Q: What does ML-r2SCAN+rVV10 give for amorphous Hf91Sr9 oxynitride with 18% N (remark: a learned potential made the glass)?
A: The mass density is 9.19 g cm⁻³.

Q: What does ML-DFT-r2SCAN give for Ni75P14Ir11 amorphous alloy (remark: a learned potential made the glass)?
A: The mass density is 10.34 g cm⁻³.

Q: What does ML-r2SCAN+rVV10 give for a-S55Si37Bi8 (remark: a learned potential made the glass)?
A: The mass density is 2.38 g cm⁻³.

Q: What does ML-r2SCAN+rVV10 give for a-TeO2-La2O3-SiO2 (molar ratio 72.4:22.7:4.9) (remark: a learned potential made the glass)?
A: The mass density is 5.57 g cm⁻³.

Q: What does ML-r2SCAN+rVV10 give for amorphous Zr48Si32Bi20 oxide (remark: a learned potential made the glass)?
A: The mass density is 5.17 g cm⁻³.

Task: estimate the ML-DFT-r2SCAN result for amorphous Fe38B48Co14 (remark: a learned potential made the glass).
Answer: mass density 6.84 g cm⁻³

Task: estimate the ML-r2SCAN+rVV10 result for a-ZnO-MgO-ZrO2-SnO2 (molar ratio 58:20:16:6) (remark: a learned potential made the glass).
Answer: mass density 5.19 g cm⁻³

Task: estimate the ML-DFT-r2SCAN result for Fe46Co19Zr18B17 amorphous alloy (remark: a learned potential made the glass).
Answer: mass density 7.36 g cm⁻³